Output of a DFT surrogate for possibly hypothetical materials

crystal & symmetry & theory & remark & highest zone-center phonon [cm⁻¹] \\
\hline
O6PSbZn & P-31c, no. 163 & ML-r2SCAN meta-GGA & without LO-TO splitting & 856 \\
I4STl6 & P4/mnc, no. 128 & ML-r2SCAN+rVV10 & without LO-TO splitting & 188 \\
Ag2Al2SeS3 & C2 & ML-r2SCAN meta-GGA & without LO-TO splitting & 440 \\
O10Pd3Sn2 & P3m1, no. 156 & ML-r2SCAN meta-GGA & without LO-TO splitting & 663 \\
Ca5Se6Y & C2/m, no. 12 & ML-r2SCAN+rVV10 & without LO-TO splitting & 241 \\
BiCl2F & Immm, no. 71 & ML-r2SCAN+rVV10 & without LO-TO splitting & 351 \\
AlGa2P3 & Cmc2_1, no. 36 & ML-r2SCANh & without LO-TO splitting & 438 \\
Ba2Cu2HgO6Sr & P4/mmm, no. 123 & ML-r2SCAN meta-GGA & without LO-TO splitting & 635 \\